# Values estimated by a neural network for possibly hypothetical materials (not calculations)

[ML-r2SCAN with HSE06 band edges] ZnSnF6 [R-3], Au on Sn's site (remark: further charges may be stable): (0/-1) defect level above the top of the valence band = 3.62 eV
[ML-r2SCAN with HSE06 band edges] CoBi3Ir2S3 [Pbca, orthorhombic], vacancy on the Bi sublattice (V_Bi) (remark: further charges may be stable): (0/-1) defect level above the top of the valence band = 0.59 eV
[ML-HSE06] SrCuSeF [P4/nmm, tetragonal], H interstitial defect (H_i) (remark: further charges may be stable): (0/-1) defect level above the top of the valence band = 1.29 eV
[ML-HSE06] MgGa2O4 [Imma], Cu on O's site (remark: further charges may be stable): (0/-1) defect level above the top of the valence band = 4.01 eV
[ML-r2SCAN+rVV10 with HSE06 band edges] BaScBS4 [P21/m, monoclinic], antisite Sc on the B sublattice (Sc_B) (remark: further charges may be stable): (0/-1) defect level above the top of the valence band = 2.47 eV
[ML-HSE06] BaNb2O6 [Pbcn], F on O's site (remark: further charges may be stable): (0/-1) defect level above the top of the valence band = 4.44 eV
[ML-DD-RSH-CAM] SrYMnS4 [P-1], Y vacancy (remark: further charges may be stable): (0/-1) defect level above the top of the valence band = 0.96 eV
[ML-HSE06] CsK2Ho(PO4)2 [P-3m1, trigonal], N on the O site (N_O) (remark: further charges may be stable; 4f levels left out): (0/-1) defect level above the top of the valence band = 2.72 eV